ML estimates for known or invented materials (not first-principles results):

[ML-r²SCAN+rVV10 with HSE06 band edges] NaTaO₃ (120) (orthorhombic perovskite type)–Ni (001) interface: n-type SBH = 0.36 eV